Estimates from a network trained on simulations for possibly hypothetical materials (not simulated directly):

ML-r2SCAN meta-GGA predicts that C17H19MnO2 (P-1, triclinic) has a hole mass of 29.4 m_e.

ML-r2SCAN meta-GGA gives Pb7Bi4Te11Se2 (P-1, triclinic) a hole mass of 0.294 m_e.

ML-r2SCAN meta-GGA predicts that Ba2SrWO6 (C2/m) has a hole mass of 3.7 m_e.

ML-r2SCAN+rVV10 gives RbBaPS4 (Pnma, orthorhombic) a hole mass of 1.25 m_e.